Estimates, from a fitted model

ML-estimated polycrystalline shear modulus [GPa]
Ti2AlC0.24N0.76: 120
SrSm2Ga2O7: 80
ZnHC5O4 (space group C2/m, no. 12): 13
GdCo0.5Ni0.5S2.968: 37
Ir6Br2O11: 59
Lu0.98Er0.02: 29
NaBeP: 37
SrY4Be2SO12: 60